ML-r2SCAN+rVV10 predicts that a bilayer of HgBr2 (remark: this method failed a lab check) has an energy per unit area required to separate the layers of 0.234 J m⁻².
ML-r2SCAN+rVV10 gives a bilayer of CaI2 (remark: this method failed a lab check) an energy per unit area required to separate the layers of 0.163 J m⁻².
ML-r2SCAN+rVV10 gives a bilayer of Th2CoCl10 (remark: this method failed a lab check) an energy per unit area required to separate the layers of 0.251 J m⁻².
ML-r2SCAN+rVV10 predicts that a bilayer of VPt2I3 (remark: this method failed a lab check) has an energy per unit area required to separate the layers of 0.294 J m⁻².
ML-r2SCAN+rVV10 gives a bilayer of NaBr(H2O)2 (remark: this method failed a lab check) an energy per unit area required to separate the layers of 0.389 J m⁻².
ML-r2SCAN+rVV10 predicts that a bilayer of ZnSb2O4 (remark: this method failed a lab check) has an energy per unit area required to separate the layers of 0.388 J m⁻².
ML-r2SCAN+rVV10 gives a bilayer of ReSeP (remark: this method failed a lab check) an energy per unit area required to separate the layers of 0.384 J m⁻².
ML-r2SCAN+rVV10 gives bilayer Sb2TeSe2 (remark: this method failed a lab check) an energy per unit area required to separate the layers of 0.311 J m⁻².